These calculated values have been blurred a little, so none is exact

baddeleyite-type HfO$_2$, $\mathrm{V_{O}}$-$\mathrm{La_{Hf}}$ associate by approximate HSE06 (remark: at or just beyond a band edge in HSE06) => transition level above valence band (-2/-3) 5.98 eV